ML estimates for real and hypothetical materials (not first-principles results).

Calculations on Sr4TaNb3O14 in Cm with ML-r2SCAN+rVV10 yield an estimated bandgap of 2.68 eV.
With ML-r2SCAN meta-GGA, we obtain for Nb3Ge2 in C2/m an E_form of -0.46 eV per atom.
With ML-HSE06 hybrid DFT, we obtain for the (010) surface plane of Ba2Ti11O24 in P1 (from the bulk band edges) a valence band maximum below the vacuum level of 7.73 eV.
Calculations on InGaGeBAs4 in P-3m1 with ML-r2SCAN+rVV10 yield an α_V/3 at 300 K of 6.1 ×10⁻⁶ K⁻¹.
Calculations on HfSc2Bi in Cmcm with ML-r2SCAN meta-GGA yield a free-carrier plasma frequency of 2.26 eV.
Calculations on an AuW/SiO2 gate stack with ML-r2SCAN meta-GGA (remark: a learned potential made the glass; this method failed a lab check) yield an eWF of 4.42 eV.
Calculations on Rh2Pt5 in P63/mmc with ML-r2SCAN meta-GGA (remark: without LO-TO splitting) yield a top zone-centre optical mode of 216 1/cm.
Calculations on niobium monoxide in Fm-3m with ML-r2SCAN meta-GGA yield a resistivity ρ at 300 K of 19.9 micro-ohm cm.
Calculations on a PbZrxSn1−xO3 (x = 0.75)/YLuO3 heterostructure, (001) orientation, at the in-plane lattice constant of BaSnO3 with an ML model of a dielectric-dependent hybrid with spin–orbit coupling (remark: this method failed a lab check) yield a conduction-band edge of YLuO3 above that of PbZr0.75Sn0.25O3 of 2.74 eV.
With ML-r2SCAN meta-GGA, we obtain for Ta2C on Ga2AsSb(001) an energy per unit interface area of 1.30 J/m².
With ML-r2SCAN meta-GGA, we obtain for the (100) surface of Li2ZrO3 in C2/m a valence band maximum below the vacuum level of 5.67 eV.
With ML-r2SCAN meta-GGA, we obtain for the (110) surface plane of FeMo4 in C2/m an E_vac − E_F of 4.15 eV.
Calculations on neutral v(I) in KRbLi2I2O in I4/mmm (I-rich regime) with ML-r2SCAN+rVV10 yield an E_f of 4.21 eV.
With ML-r2SCAN meta-GGA, we obtain for MgFe3OsIr3Sb4 in I4/mmm a modulus of rigidity of 54 GPa.
Calculations on a crystalline Hf3TaC4/HfO2 gate stack with ML-r2SCAN meta-GGA (remark: a learned potential made the glass) yield an ideal work of separation with unrelaxed surfaces of 1.99 J/m².
With ML-r2SCAN meta-GGA, we obtain for the HfH2–AlN(000-1) interface an energy per unit interface area of 2.06 J/m².
With ML-r2SCAN meta-GGA, we obtain for Rh14MnBi in P-6m2 a free-carrier plasma frequency of 3.57 eV.
Calculations on aluminum silicon strontium tantalum oxide glass (Al0.34Si0.31Sr0.18Ta0.17O1.735) with an ML model of a learned potential yield a ρ of 3.91 g/cm³.
With ML-r2SCAN and r2SCAN+rVV10, we obtain for ErAgTe2 in Ama2 an optical permittivity ε_opt of 9.7.
Calculations on Co on O's site in Li7Nb8O24 in P1 with ML-r2SCAN with HSE06 band edges (remark: further charges may be stable) yield a (0/1−) CTL above the VBM of 2.58 eV.
With ML-HSE06 hybrid DFT, we obtain for Bi(V) in bismuth vanadate in I41/a (remark: further charges may be stable) a (0/1−) CTL above the VBM of 1.09 eV.
With ML-r2SCAN meta-GGA, we obtain for Cs2RbPuO5 in Immm an estimated bandgap of 1.81 eV.
With an ML model of the study of adsorption in HSE06 (starting from r2SCAN's structures), we obtain for the (110) surface plane of LaPd3Ga9 in C2/m an OH adsorption energy (HSE06) of -0.68 eV.
With ML-r2SCAN meta-GGA, we obtain for indium magnesium tungsten oxide glass (In0.47Mg0.38W0.15O1.535) (remark: a learned potential made the glass) an ε_s of 15.1.